Estimates from a network trained on simulations for materials that may not exist (not first-principles results):

Calculations on an YAg contact on Si(111), with Ti segregation with ML-DFT-r2SCAN yield an interfacial energy per unit area (γ$_{int}$) of -0.3 J/m2.
Calculations on Co2Si on β-Ga2O3(010) with ML-DFT-r2SCAN yield an interfacial energy per unit area (γ$_{int}$) of 2.1 J/m2.
Calculations on a ScNi$_2$Ga contact on InAs(001) with ML-DFT-r2SCAN yield an interfacial energy per unit area (γ$_{int}$) of 0.0 J/m2.
Calculations on a PtIn$_2$ contact on Ga$_2$AsSb(110) with ML-DFT-r2SCAN yield an interfacial energy per unit area (γ$_{int}$) of 0.7 J/m2.
Calculations on NbCrN on 3C-SiC(001) with ML-DFT-r2SCAN yield an interfacial energy per unit area (γ$_{int}$) of 0.5 J/m2.
Calculations on a MoN contact on BP(001) with ML-DFT-r2SCAN yield an interfacial energy per unit area (γ$_{int}$) of -2.3 J/m2.
Calculations on a PdGa contact on diamond(001) with ML-DFT-r2SCAN yield an interfacial energy per unit area (γ$_{int}$) of 4.5 J/m2.
With ML-DFT-r2SCAN, we obtain for a Ti$_3$Cu$_4$ contact on Ga$_2$AsSb(110) an interfacial energy per unit area (γ$_{int}$) of -0.1 J/m2.
Calculations on ZrRh3 on Ge(111) with ML-DFT-r2SCAN yield an interfacial energy per unit area (γ$_{int}$) of 0.0 J/m2.
With ML-DFT-r2SCAN, we obtain for LaOs2 on GaN(10-10) an interfacial energy per unit area (γ$_{int}$) of 0.5 J/m2.
With ML-DFT-r2SCAN, we obtain for a Hf$_2$Ga$_3$ contact on 4H-SiC(000$\bar{1}$) an interfacial energy per unit area (γ$_{int}$) of 1.7 J/m2.
Calculations on a NbAl$_3$ contact on Ge(111) with ML-DFT-r2SCAN yield an interfacial energy per unit area (γ$_{int}$) of 1.3 J/m2.
With ML-DFT-r2SCAN, we obtain for ScH2 on ZnTe(110) an interfacial energy per unit area (γ$_{int}$) of 0.3 J/m2.
With ML-DFT-r2SCAN, we obtain for TiGa3 on N-terminated diamond(111) an interfacial energy per unit area (γ$_{int}$) of 4.4 J/m2.
With ML-DFT-r2SCAN, we obtain for a Sc contact on Ge(111) an interfacial energy per unit area (γ$_{int}$) of -3.3 J/m2.
With ML-DFT-r2SCAN, we obtain for NiGe on GaN(000-1) an interfacial energy per unit area (γ$_{int}$) of 1.7 J/m2.
Calculations on Al on ZnO(0001) with ML-DFT-r2SCAN yield an interfacial energy per unit area (γ$_{int}$) of -5.8 J/m2.
Calculations on a Nb$_2$Se$_3$ contact on In$_2$AsP(001) with ML-DFT-r2SCAN yield an interfacial energy per unit area (γ$_{int}$) of 0.7 J/m2.
With ML-DFT-r2SCAN, we obtain for a HfNi$_2$Ga contact on H-terminated diamond(001) an interfacial energy per unit area (γ$_{int}$) of 1.7 J/m2.
Calculations on a Re$_3$B contact on InAs(001) with ML-DFT-r2SCAN yield an interfacial energy per unit area (γ$_{int}$) of 1.8 J/m2.
Calculations on an Ag$_3$Sb contact on Ge(111) with ML-DFT-r2SCAN yield an interfacial energy per unit area (γ$_{int}$) of 0.5 J/m2.
With ML-DFT-r2SCAN, we obtain for an Er$_5$Ga$_3$ contact on AlAs(001) an interfacial energy per unit area (γ$_{int}$) of -0.8 J/m2.
Calculations on an YB$_{12}$ contact on Si(110) with ML-DFT-r2SCAN yield an interfacial energy per unit area (γ$_{int}$) of 1.4 J/m2.
Calculations on a Mg contact on GaSb(001) with ML-DFT-r2SCAN yield an interfacial energy per unit area (γ$_{int}$) of 0.0 J/m2.